Output of a DFT surrogate for materials that may not exist (not simulated directly)

1. GaN/a-Hf0.9Ti0.1O2 interface: ML-r²SCAN with hybrid band edges (remark: a learned potential made the glass; this method failed a lab check) CBO (Hf0.9Ti0.1O2 relative to GaN) 1.55 eV
2. indium hafnium oxide glass (In0.59Hf0.41O1.705): ML-r²SCAN+rVV10 (remark: a learned potential made the glass) ρ 7.96 g/cc
3. β-AlGaO3/β-In0.5Al1.5O3 heterojunction, coherently strained to (−201)-oriented β-AlIn0.25Ga0.75O3: an ML model of a dielectric-dependent hybrid + SOC (remark: this method failed a lab check) conduction band discontinuity ΔE_c (positive if higher in β-Al1.5In0.5O3) 0.16 eV
4. Zr3BC2 (I41/amd): ML-DFT (r2SCAN) modulus of elasticity in shear 148 GPa
5. tetragonal CrCu3Os3WF25 (I-4m2): ML-hybrid DFT (HSE06) estimated energy gap 0.62 eV
6. Rh (Fm-3m), dilute Pt solute: ML-DFT (r2SCAN) solution enthalpy referenced to the pure solute element -0.08 eV
7. trigonal Al2GeSe4(0001) slab (P-3m1), from the bulk band edges: ML-hybrid DFT (HSE06) E_vac − E_VBM 4.97 eV
8. orthorhombic CBi (Pca2_1): ML-DFT (r2SCAN) plasma frequency 5.15 eV
9. Sc2GaTe (Cmcm): ML-DFT (PBEsol) estimated energy gap 0.00 eV
10. amorphous Sb15Ga8Ge10Se67: ML-r²SCAN+D3 (remark: a learned potential made the glass) estimated band gap excluding tail states 1.55 eV
11. SiAlYON glass (23.5 at.% Si, 15.7 at.% Al, 2.1 at.% Y, 29.4 at.% O and 29.4 at.% N): ML-r²SCAN+rVV10 (remark: a learned potential made the glass) ΔE_f -2.10 eV/atom
12. amorphous Mg66Sr21Ta13 oxynitride with 33% N: ML-DFT (r2SCAN) (remark: a learned potential made the glass) estimated band gap E_g including band-tail states 2.49 eV
13. zinc germanium silicon oxide glass (Zn0.54Ge0.35Si0.11O1.46): ML-DFT (r2SCAN) (remark: a learned potential made the glass) total dielectric constant (electronic + ionic) 9.9
14. tetragonal Gd3CrN5 (I4/mcm): ML-DFT (r2SCAN) hole effective mass 0.77 m_0
15. tetragonal Zn2Bi (I4/mmm): ML-DFT (r2SCAN) plasma frequency 8.26 eV
16. orthorhombic AcSi3N5 (P2_12_12_1): ML-DFT (r2SCAN) electronic contribution to the dielectric constant 4.80
17. trigonal MgSc5IrO11 (P321): ML-DFT (r2SCAN) bulk modulus B 175 GPa
18. Te-Se-P glass (43 at.% Se and 11 at.% P, balance Te): ML-r²SCAN+rVV10 (remark: a learned potential made the glass) E 16.7 GPa
19. orthorhombic CsNbTeO6 (Ima2): ML-DFT (r2SCAN) (remark: without LO-TO splitting) maximum zone-center phonon frequency (no LO-TO splitting) 873 1/cm
20. tetragonal Ni7Be4Bi (P4/nmm): ML-hybrid DFT (HSE06) estimated energy gap 0.00 eV
21. orthorhombic Fr2Bi2TeSe3O16(010) slab (Ima2), from the bulk band edges: ML-hybrid DFT (HSE06) E_vac − E_VBM 7.95 eV
22. monoclinic B10H8I2HgN2S2 (C2/c): ML-hybrid DFT (HSE06) estimated energy gap 3.00 eV
23. I4/mcm Ta2Si(101) on R-3m BaTiF6(11-20): ML-r²SCAN+rVV10 (remark: this method failed a lab check) work of separation (WoS) 0.92 J/m²
24. CoSi2(110)/1L-BiOBr contact: ML-r²SCAN+rVV10 unrelaxed work of adhesion 0.29 J/m²